Estimated by a model fitted to DFT

| Compound | Symmetry | Case | Method | Result |
|---|---|---|---|---|
| polar orthorhombic HfO2 | Pca21 | Fe interstitial beside a Ta atom occupying a Hf site | estimated HSE06 | neutral-state association energy 0.45 eV |
| wurtzite AlN | - | complex of an interstitial O atom and Ca occupying one Al site at nearest-neighbour separation | ML-estimated HSE06 | binding energy of the neutral pair 0.99 eV |